Surrogate-model predictions

## corundum (aluminium oxide), iron-on-aluminum substitution complexed with antisite aluminum on the oxygen sublattice (Fe_Al–Al_O)
surrogate HSE06 hybrid DFT results
remark: shallow levels aren't counted
triple acceptor level (−3/−2) above Ev: 7.65 eV